Estimates for ideal, clean interfaces

Within ML-estimated r²SCAN+rVV10, DyH₂ (111) (Fm-3m)/W (100) (Im-3m) is found to have a work of separation of 3 J/m².
Ta₅Si₃ (110) (I4/mcm)/Pt (111) (Fm-3m) was studied in ML-estimated r²SCAN+rVV10, where its work of separation equals 5.6 J/m².
Within ML-estimated r²SCAN+rVV10, F-43m InAs(111)A on Fm-3m Li2O(111) is found to have a work of separation of 0.3 J/m².
Cs₂PtCl₆ (100) (Fm-3m)/Y₃TaO₇ (010) (C222₁) was studied in ML-estimated r²SCAN+rVV10, where its work of separation equals 0.6 J/m².